Estimates, from a fitted model

For each compound: ML-estimated C_44 [gigapascals]; ML-estimated volume per atom [Å³]; ML-estimated thermal conductivity [W/mK]; ML-estimated Debye temperature θ_D [K]; ML-estimated incompressibility [GPa]
SrCoF5 is 23 13.81 1.86 320 48.4
Ag0.73Mn0.27 is 56 17.02 54 240 88
Cs3Pt2Cl7 is 5.5 33.0 0.67 120 11.2
HN3 is 4.6 10.90 3.22 270 9.3
Al8Co3Te12S3 is 29 27.5 2.18 230 39.6
NiY2O4 is 74 12.10 3.62 440 152
Zn2C is 74 11.80 13.6 510 142
Pr2Ti2O7 (Fd-3m) is 90 12.42 1.86 520 183
CsYF4 is 17 18.49 1.89 260 42.5
CrB1.99Al0.01 is 140 7.79 40.5 940 233
Dy2Zr2N7 (Fd-3m) is 120 12.22 5.2 530 195
LuMn2CO2 is 64 12.00 4.71 380 134
VSnIr2 (Fm-3m) is 100 15.32 5.4 250 226
SeC is 2.1 25.8 6.1 120 6.6
Mn23In23Os54 is 110 15.27 10.8 280 213
Ge0.4Sn0.6 is 37 29.3 8.7 250 56
GeB6 (Pm-3m) is 9 10.13 42.1 570 122
Ti0.79Cr0.21 is 41 16.22 11.6 320 115
LuHIr2O6 is 57 10.64 3.65 340 178
Nb0.34Mo0.66 (Im-3m) is 68 16.42 99 380 240
Cs6MnCl8 is 5.8 36.3 0.63 150 16.8
K9CoN4 is 4.5 28.2 1.59 210 21.8
Ce3Er2Cr2O12 is 64 12.93 2.77 420 154
Mg3Cr2Si2O10 is 90 10.05 4.26 730 155
In1.57V1.43O4 is 58 11.84 4.97 410 155
BaCaH6 is 18 12.56 2.67 370 35.4
Mg0.04Sn0.96 is 19 27.9 29.0 190 48.5
Pr0.2Mn0.8 is 44 17.30 3.30 280 74
LaAg0.94Te0.06 (Pm-3m) is 21 27.2 14.9 160 49.7
LiBrO3 is 18 13.27 1.43 320 30.4
Al0.8Ni6.26Pt0.06Mo0.88 is 120 11.51 19.3 430 203
Fe0.983Ni1.8866Pt0.1204Mn0.009 (Fm-3m) is 120 11.60 84 420 184